Approximate values from a learned model for materials that may not exist.

When HfCa3Se6 in P2_1/c, no. 14 is calculated with ML-r²SCAN, the mean electron effective mass is 0.9 electron masses.

When AgSc2C in R-3m, no. 166 is calculated with ML-r²SCAN, the bulk modulus is 94 GPa.

We ran ML-r²SCAN and r²SCAN+rVV10 on NaK3H4 in Pm, no. 6 and found that its static dielectric constant is 7.

When a (010)-oriented SmBa2SbO6 surface in P2_1/c, no. 14 (from the bulk band edges) is calculated with ML-HSE06 (remark: 4f levels left out), the ionization potential is 6.9 eV.

When migration of the copper vacancy in CaCuBa2O2Se2 in P3m1, no. 156 (path: the easiest) is calculated with ML-r²SCAN on a learned potential's paths, the migration barrier is 0.9 eV.

We ran ML-r²SCAN on Zr2B2N in R-3m, no. 166 and found that its resistivity at 300 K is 13 μΩ cm.

When amorphous Ga16Sb10Te74 is calculated with ML-r²SCAN+D3 (remark: a learned potential made the glass), the predicted gap without tail states is 0.9 eV.

We ran ML-HSE06 on K2Gd5Np8Sn3O25 in Imm2 and found that its predicted band gap is 1.1 eV.

When the NbB2–ZnSe(110) interface is calculated with ML-r²SCAN with HSE06 band edges (remark: this method failed a lab check), the electron barrier is 0.8 eV.

We ran ML-r²SCAN+rVV10 on CuSeCN in R3m and found that its shear modulus is 13 GPa.

When a Sr_Rb center in Zn2Rb6O5 in C2/m, no. 12 is calculated with ML-r²SCAN with HSE06 band edges (remark: further charges may be stable), the transition level above valence band (0/-1) is 3.0 eV.

We ran ML-r²SCAN on CdLi2CTeSe3 in Cm, no. 8 and found that its shear modulus is 10 GPa.

When FeLa2CaO6 in C2/m, no. 12 (for T = 300 K) is calculated with ML-r²SCAN+U, the isotopically pure lattice thermal conductivity is 2.5 W/(m K).

We ran ML-r²SCAN on Sn6Ag2Fe4Ti2Y3 in P1, no. 1 and found that its plasma frequency is 1.6 eV.

We ran ML-r²SCAN+rVV10 on a (0001)-oriented Bi2Mg5EuSb2 surface in P-3m1, no. 164 and found that its work function is 2.9 eV.

When a (201)-oriented Ir2Cu surface in Cm, no. 8 is calculated with ML-r²SCAN, the surface energy is 2.4 J/m².

We ran ML-HSE06 on Ti2Ba4TeO8F6 in Pnn2, no. 34 and found that its electronic permittivity is 3.2.

When a-La0.7Y0.3O1.5 on a monolayer WS2 substrate is calculated with ML-r²SCAN with hybrid band edges (remark: a learned potential made the glass; this method failed a lab check), the electron barrier is 3.4 eV.

We ran ML-r²SCAN on Ca2Ni6P3 in P-62m and found that its shear modulus is 67 GPa.

We ran ML-r²SCAN on PbCu2SiSe4 in Pmn2_1, no. 31 and found that its mean lattice thermal conductivity with one isotope of each element at 300 K by the Boltzmann equation in r2SCAN is 1.1 W/(m K).

We ran ML-r²SCAN on BiCuNi4 in P-1, no. 2 and found that its predicted band gap is 0.0 eV.

We ran ML-r²SCAN on a (110)-oriented Rh2YB2C surface in I4/mmm, no. 139 and found that its work function is 3.9 eV.

We ran ML-r²SCAN+rVV10 on the (111) surface of NdMgScPt2 in P4/nmm and found that its surface energy is 1.4 J/m².

We ran ML-HSE06 on C7H7ClO2 in P2_1, no. 4 and found that its predicted band gap is 4.5 eV.

When BaAl2O4 in C2 is calculated with ML-r²SCAN, the hole mass is 5 m_e.

We ran ML-r²SCAN on Sr3V2Te8 in R-3m (remark: without LO-TO splitting) and found that its highest zone-center phonon frequency is 290 cm⁻¹.

We ran ML-r²SCAN on the (111) surface of Ca9Zn7N8 in F-43m and found that its surface energy is 0.8 J/m².

We ran ML-HSE06 on Ba2Rb3As3Se12 in P-43m, no. 215 and found that its predicted band gap is 1.6 eV.

We ran ML-r²SCAN on Zr5BS5 in C2/m, no. 12 and found that its shear modulus is 66 GPa.

We ran ML-r²SCAN on NaTi2O6 in P-31m and found that its shear modulus is 31 GPa.

We ran ML-r²SCAN+rVV10 on the (0001) surface of W7MoS16 in R3m and found that its surface energy is 0.2 J/m².

We ran ML-r²SCAN on NbGePd11Rh14 in C2/m, no. 12 and found that its plasma frequency is 3.7 eV.